Machine-learning estimates for materials that may not exist (not calculations)

With ML-r2SCAN+rVV10, we obtain for Se5I2O18 (C2/c) an effective mass of a hole (m*h) of 6 m₀.

Calculations on the In0.1875Al0.1875Ga0.625N–Ga0.3125Al0.6875N heterointerface, strained to GaN (0001) with ML-HSE06 + SOC (remark: this method failed a lab check) yield a valence-band edge of In0.1875Al0.1875Ga0.625N above that of Al0.6875Ga0.3125N of 0.5 eV.

With ML-r²SCAN, we obtain for a neutral Ba-site vacancy in Ba2CaAl6O12 (R-3, no. 148) (Ba-rich conditions) a formation energy of 10.5 eV.

Calculations on a LiOH(001)/SnF3(100) heterostructure with ML-r2SCAN+rVV10 with HSE06 band edges yield a valence-band edge of LiOH above that of SnF3 of 0.5 eV.

Calculations on Na8Fe4Se7O (R3) with ML-r²SCAN yield an effective mass of a hole (m*h) of 13 m₀.

Calculations on melt-quenched amorphous C0.66Si0.22N0.12 (2.559 g/cc) with ML-r2SCAN+rVV10 (remark: a learned potential made the glass) yield a tensile modulus of 241 GPa.

Calculations on NaSrCrH6 (F-43m, no. 216) with ML-HSE yield an electronic part of the relative permittivity (εel) of 3.3.

With ML-r²SCAN, we obtain for Li2YNpO6 (R-3, no. 148) (remark: without LO-TO splitting) a maximum zone-center phonon frequency (no LO-TO splitting) of 760 cm⁻¹.

With ML-HSE06 + SOC, we obtain for the Ga0.5625Al0.4375Sb–ZnSe heterointerface, strained to GaSb (110) (remark: this method failed a lab check) a conduction-band edge of ZnSe above that of Al0.4375Ga0.5625Sb of -0.9 eV.

With ML-r2SCAN+rVV10, we obtain for NaRbIn2Te4 (I-4) an estimated energy band gap of 1.7 eV.

With ML-r2SCAN+rVV10 with HSE06 band edges, we obtain for the Pd13Te3(100)/BaO(100) contact, fit 2 (remark: this method failed a lab check) an n-type Schottky barrier of 1.4 eV.

Calculations on the NaTaO3–SrHfO3 heterointerface, strained to AgNbO3 (001) with an ML model of a dielectric-dependent hybrid + SOC (remark: this method failed a lab check) yield a conduction-band edge of SrHfO3 above that of NaTaO3 of 1.9 eV.

With ML-r2SCAN+U+rVV10, we obtain for Cs2NiMnCl6 (I4/mmm, no. 139) an electron effective mass m* of 3 m₀.

With ML-r2SCAN+rVV10, we obtain for La(111) on TiO2(101) (anatase structure) (remark: this method failed a lab check) a separation work of 2.1 J/m2.

Calculations on a (104)-oriented surface of CoAu4Zn5 (P4/mmm, no. 123) with ML-r²SCAN yield a workfunction of 4.8 eV.

With ML-r2SCAN+rVV10 with HSE06 band edges, we obtain for N on Se's site in BaAg2SnSeS3 (P1) (remark: further charges may be stable) a charge-state transition level (0/−) referenced to the VBM of 0.0 eV.

With ML-r2SCAN+rVV10, we obtain for Ba3MgSe4 (Cmmm, no. 65) a B0 of 43 GPa.

Calculations on melt-quenched amorphous Ge20Sb5Se8Te67 with ML-r2SCAN with HSE06's shift (remark: a learned potential made the glass; this method failed a lab check) yield an estimated Tauc gap of 0.6 eV.

Calculations on Pa2OBr8 (Immm, no. 71) with ML-r2SCAN+rVV10 yield an effective mass of a hole (m*h) of 2.4 m₀.

Calculations on KCaGe2O5 (P4/mmm, no. 123) with ML-HSE yield an estimated energy band gap of 0.0 eV.

Calculations on Ba8Bi15NbO48 (P312, no. 149) with ML-HSE yield an estimated energy band gap of 2.7 eV.

Calculations on amorphous B71H17O12 at 1.896 g/cm³ with ML-r²SCAN (remark: a learned potential made the glass) yield a total dielectric constant (electronic + ionic) of 9.

With ML-r2SCAN+rVV10, we obtain for hexagonal CdS(10-10) deposited on CaB2O4(001), fit 2 (remark: this method failed a lab check) an ideal work of separation (W_sep) of 0.4 J/m2.

Calculations on Pb2MnS4 (P21) with ML-r²SCAN yield a high-frequency dielectric constant ε∞ (r2SCAN) of 10.

Calculations on a-Mo39Si22Ta39 with ML-r²SCAN (remark: a learned potential made the glass) yield a volumetric mass density of 11.7 g cm⁻³.

With ML-r2SCAN with HSE06 band edges, we obtain for Ca replacing Sr in strontium selenite (SrSeO3) (P2_1/m, no. 11) (growth conditions giving the lowest defect formation energy) (remark: further charges may be stable) a formation energy (EF = Eg/2) of 0.3 eV.

Calculations on TbWFe3Zn (P6_3mc, no. 186) with ML-GGA-PBEsol yield a ΔEf of -0.1 eV/atom.

With ML-r²SCAN, we obtain for Ta3Al (Pm-3n, no. 223) a ΔEf of -0.1 eV/atom.

Calculations on a (011)-oriented surface of Ga3Ag3Ge6Te8S4 (P1, no. 1) with ML-r2SCAN+rVV10 yield a surface formation energy of 0.4 J/m2.

With ML-r²SCAN, we obtain for YTc3GeB (Cmme, no. 67) a shear elastic modulus of 70 GPa.

Calculations on monolayer phosphorene on Cu3Au(111) with ML-r2SCAN+rVV10 yield a work of separation without relaxation of 1.2 J/m2.

Calculations on the (116) surface of Mg3TeSe2 (I-4m2) with ML-r2SCAN+rVV10 yield a surface formation energy of 0.6 J/m2.